ML estimates for real and hypothetical materials.

| formula | symmetry | theory | remark | result |
|---|---|---|---|---|
| Ru3Ni16Zn2Se14 (10-14) | R-3m, rhombohedral | ML-r2SCAN meta-GGA | - | γ_surf 0.7 J m⁻² |
| Pnma Sr3GeO(010) on P4/nmm LiOH(001) | - | ML-r2SCAN+rVV10 | this method failed a lab check | ideal work of separation 0.7 J m⁻² |
| Fm-3m Ir2P(111) on I-42m NiSi3P4(100) | - | ML-r2SCAN+rVV10 with HSE06 band edges | this method failed a lab check | n-SBH 0.6 eV |
| Al4GeO8 | C2/m, monoclinic | ML-r2SCAN meta-GGA | - | Tr(κ_L)/3 of the isotopically pure material at 300 K (BTE, r2SCAN functional) 28 W m-1 K-1 |